Estimates, from a fitted model

# ML-estimated band gap energy [electronvolts]; ML-estimated thermal conductivity [W m⁻¹ K⁻¹]; ML-estimated atomic volume [Å³]; ML-estimated heat of formation [eV/atom]; ML-estimated highest Γ-point phonon frequency [THz]
TlYbTe2 | 0.85 0.85 33 -1.06 4.2
AuSn$_{2}$I$_{7}$ | 1.61 0.403 39 -0.38 5.6
TiPb$_{2}$O$_{4}$ | 2.96 1.53 16.2 -2.07 23
cesium hexachlororuthenate | 1.66 0.73 30 -1.54 11
Ce$_{2}$N$_{2}$O | 1.81 5.1 15.1 -2.39 20
Hf$_{0.23}$Ti$_{0.77}$Se$_{2}$ | 0.10 2.64 22 -1.26 8.7
Li0.95Ag0.05InS2 | 3.26 4.28 22 -1.07 12
TaIn$_{0.98}$Ni$_{0.02}$O$_{4}$ | 4.67 5.7 11.9 -2.66 25
Cs$_{2}$WO$_{0.37}$Cl$_{5.63}$ | 1.32 0.68 30 -1.74 16
Ag$_{0.01}$Bi$_{2}$Te$_{2}$S$_{0.9}$O$_{0.1}$ | 0.31 0.65 31 -0.24 7.2
CsMg(AlO2)3 | 6.88 2.83 13.4 -3.21 28
IAsO | 2.54 2.01 25 -0.77 19
As$_{1.84}$Si$_{0.16}$Ta$_{3}$S$_{6}$ | 0.78 2.18 19.2 -0.96 15
MgYO$_{3}$ | 5.38 5.7 11.5 -3.32 20
ErZn0.94Co0.06AsO | 1.57 2.36 16.9 -1.98 14
FeLi$_{2}$SiS$_{4}$ | 2.24 2.51 19.2 -1.12 16
AlHg$_{2}$AgSe$_{4}$ | 0.97 0.499 26 -0.47 11
In6Sb7 | 0.19 9.9 34 -0.14 5.5
K$_{2}$ZnSe$_{2}$O$_{6}$ | 5.06 1.32 15.7 -1.53 24
HfFO | 1.23 5.0 12.7 -3.37 18
As1.98P0.02Te3 | 0.69 1.07 28 -0.05 6.2
KP$_{4}$O$_{5}$F | 5.66 2.23 16.4 -2.18 35
ClOP | 4.92 3.23 23 -1.25 30
YAgS$_{2}$ | 2.59 1.17 23 -1.57 8.9